Machine-learning estimates for known or invented materials.

CuPO4 (space group C2/m) by ML-r2SCANh (remark: without LO-TO splitting) -> highest phonon wavenumber at q = 0 (without LO–TO splitting) 1100 1/cm